Estimates from a network trained on simulations (not calculations):

I4/mmm MoSi2(101) on I-4 Cu2ZnSnSe4(100) / ML-r²SCAN+rVV10 (remark: this method failed a lab check) / work of separation 1.46 J/m²
trigonal AlPO₄ (10-10)/orthorhombic RuB₂ (001) stack / ML-r²SCAN+rVV10 (remark: this method failed a lab check) / work of separation 1.05 J/m²
P42/mnm MoO2(001) on Pnma CuSbS2(001) / ML-r²SCAN+rVV10 (remark: this method failed a lab check) / work of separation 0.93 J/m²
cubic SiGe (110)/rhombohedral Sr₃P₂O₈ (01-12) stack, lattice match 2 / ML-r²SCAN+rVV10 (remark: this method failed a lab check) / work of separation 0.89 J/m²